ML estimates (not first-principles results)

crystal; space group; case; functional; migration barrier [eV]
kusachiite (bismuth cuprate); -; migration of the copper vacancy, ion charge: 2, path: the easiest; ML-r2SCAN on a learned potential's paths; 1.72
BaHgO6Ti2; I4mm, no. 107; migration of the oxygen vacancy, ion charge: -2, path: the easiest; ML-HSE06 on a learned potential's paths; 0.42
Mo5Se4; I4/m, no. 87; migration of the molybdenum vacancy, path: the easiest; ML-r2SCAN on a learned potential's paths; 2.46
dicopper sulfide; Pn-3m, no. 224; diffusion of interstitial copper, ion charge: 1, path: the easiest; ML-r2SCAN on a learned potential's paths; 0.16
Ca6O8Zr; Fm-3m, no. 225; migration of the oxygen vacancy, ion charge: -2, path: the easiest; ML-r2SCAN on a learned potential's paths; 2.03
ordered In0.5Al0.5Sb; P-4m2, no. 115; migration of the aluminum vacancy, ion charge: 3, path: the easiest; ML-HSE06 on a learned potential's paths; 1.83
ZrHfO4; I-4m2; O migration by the interstitial mechanism, path: the easiest; ML-HSE06 on a learned potential's paths; 1.14
Sc3AuRh; Pm-3m; Sc migration by the vacancy mechanism, path: the easiest; ML-r2SCAN on a learned potential's paths; 0.61
BiSbSe3; P2/m, no. 10; diffusion of interstitial selenium, path: the easiest; ML-HSE06 on a learned potential's paths; 0.41
Bi3O3S; R-3; O migration by the vacancy mechanism, charge: -2, path: the easiest; ML-r2SCAN+U on a learned potential's paths; 0.75
BaCuF4; Cmc2_1, no. 36; diffusion of interstitial fluorine, ion charge: -1, path: the easiest; ML-r2SCAN+U on a learned potential's paths; 0.21
CSrTi2; P6_3/mmc, no. 194; migration of the carbon vacancy, path: the easiest; ML-r2SCAN on a learned potential's paths; 2.30